Surrogate-model predictions

formula & theory & remark & work of separation W$_{sep}$ [J m⁻²] \\
\hline
Pnma Ru$_2$Si(010) on Fm$\bar{3}$m palladium(111) & estimated r²SCAN+rVV10 & - & 4.39 \\
Cmce cobalt digermanide (201) on P6$_3$/mcm Zr$_5$Si$_3$(10$\bar{1}$0) & estimated r²SCAN+rVV10 & - & 3.48 \\
P6$_3$/mcm Hf$_5$Si$_3$(10$\bar{1}$0) on R$\bar{3}$c lanthanum aluminate (10$\bar{1}$4) & estimated r²SCAN+rVV10 & this method failed a lab check: work of separation & 2.45 \\
Pm-3m TbMg(110) on P63/mmc Mo2GaC(10-10) & estimated r²SCAN+rVV10 & - & 2.2 \\
niobium(110) bonded to corundum-type gallium oxide (11$\bar{2}$0) & estimated r²SCAN+rVV10 & this method failed a lab check: a work of adhesion's change between two substrates & 3.35 \\
Ir(111) on Zr-ended SrZrO3(101) (orthorhombic perovskite structure) & estimated r²SCAN+rVV10 & this method failed a lab check: a work of adhesion's change between two substrates & 1.48 \\
P$\bar{3}$m1 GST(0001) on F$\bar{4}$3m zinc telluride (111)A & estimated r²SCAN+rVV10 & - & 0.33 \\
Pnma zirconium monogermanide (001) on Fm$\bar{3}$m Co$_2$MnSi(110) & estimated r²SCAN+rVV10 & - & 2.88 \\
P$\bar{6}$m2 niobium nitride (10$\bar{1}$1) on P4/nmm lanthanum copper oxysulfide (001) & estimated r²SCAN+rVV10 & this method failed a lab check: work of separation & 2.73 \\
Pm$\bar{3}$m ruthenium aluminide (100) on R$\bar{3}$m PtCoO$_2$(01$\bar{1}$2) & estimated r²SCAN+rVV10 & - & 3.31 \\
P$\bar{6}$m2 tantalum nitride (10$\bar{1}$1) on Pbcm thallium fluoride (001) & estimated r²SCAN+rVV10 & this method failed a lab check: work of separation & 2.01 \\
C2/c Pd$_5$B$_2$(201) on Fd$\bar{3}$m carbon(111) & estimated r²SCAN+rVV10 & this method failed a lab check: work of separation & 4.14 \\
R$\bar{3}$m KHoS$_2$(0001) on R$\bar{3}$m RbDyS$_2$(0001) & estimated r²SCAN+rVV10 & - & 1.27 \\
I4$_1$md tantalum arsenide (001) on Fm$\bar{3}$m potassium bromide (100) & estimated r²SCAN+rVV10 & this method failed a lab check: work of separation & 0.26 \\
P$\bar{3}$m1 platinum diselenide (0001) on P6/mmm SrAg$_5$(11$\bar{2}$1) & estimated r²SCAN+rVV10 & - & 1.04 \\
Pnma titanium monosilicide (210) on P4$_2$/mnm molybdenum dioxide (001) & estimated r²SCAN+rVV10 & - & 2.65 \\
I4/mmm indium(110) on P$\bar{6}$m2 molybdenum phosphide (10$\bar{1}$1) & estimated r²SCAN+rVV10 & - & 2.36 \\
Fm$\bar{3}$m copper(100) on Pm$\bar{3}$n V$_3$Sn(111) & estimated r²SCAN+rVV10 & - & 3.36 \\
P6/mmm YCu5(0001) on P-3m1 BaMg2As2(0001) & estimated r²SCAN+rVV10 & this method failed a lab check: work of separation & 1.48 \\
P6$_4$22 tantalum disilicide (10$\bar{1}$0) on P4$_1$32 Mo$_3$Al$_2$C(110) & estimated r²SCAN+rVV10 & - & 4.42 \\
Fd$\bar{3}$m Pd$_{13}$Te$_3$(100) on P6$_3$/mmc carbon(0001) & estimated r²SCAN+rVV10 & - & 0.64 \\
P2$_1$3 PdGa(110) on P6$_3$/mmc silver aluminate (10$\bar{1}$0) & estimated r²SCAN+rVV10 & this method failed a lab check: work of separation & 1.23 \\
Fd$\bar{3}$m LuRh$_2$(110) on Pnnm chromium tetraboride (100) & estimated r²SCAN+rVV10 & - & 4.53 \\
F-43m GaP(110) on P21/c LaTaO4(001) & estimated r²SCAN+rVV10 & - & 0.85 \\
Im-3m W(111) on P63/mcm Sc5Si3(0001) & estimated r²SCAN+rVV10 & - & 4.55 \\
Na(110) on VC(001) (rock salt structure) & estimated r²SCAN+rVV10 & this method has passed no lab check, and failed one on pairs that react & 1.13 \\
Im$\bar{3}$m lithium(100) on P6/mmm BaAg$_5$(11$\bar{2}$1) & estimated r²SCAN+rVV10 & - & 1.34 \\
Pbca palladium disulfide (001) on Fm$\bar{3}$m rubidium selenide (110) & estimated r²SCAN+rVV10 & - & 0.37 \\
P6$_3$/mmc Ta$_2$GaC(0001) on R$\bar{3}$c alumina(01$\bar{1}$2) & estimated r²SCAN+rVV10 & this method failed a lab check: work of separation & 2.3 \\
R$\bar{3}$m B$_{13}$C$_2$(0001) on P6$_3$/mmc potassium phosphide (10$\bar{1}$0) & estimated r²SCAN+rVV10 & this method failed a lab check: work of separation & 1.08 \\
Fm$\bar{3}$m gold(111) on R$\bar{3}$c lanthanum aluminate (01$\bar{1}$2) & estimated r²SCAN+rVV10 & this method failed a lab check: work of separation & 0.95 \\
F$\bar{4}$3m boron arsenide (110) on R$\bar{3}$c rhodium trifluoride (10$\bar{1}$4) & estimated r²SCAN+rVV10 & - & 2.45 \\